Estimated by a model fitted to DFT

w-AlN, Mn on Al's site next to P on Al's site / ML-HSE06 / charge-conserving binding energy for Mn_Al(+1) + P_Al(+2) → Mn_Al–P_Al(+3) -0.79 eV